Machine-learning estimates, not calculations

Compound	Functional	Remark	Work of separation [J/m²]
cubic YP(100)/tetragonal SrGa4(112) interface	ML-predicted r2SCAN+rVV10	-	0.94
Mo-terminated SrMoO3(001)–Ce(001) interface	ML-predicted r2SCAN+rVV10	this method has passed no lab check, and failed one on pairs that react	2.86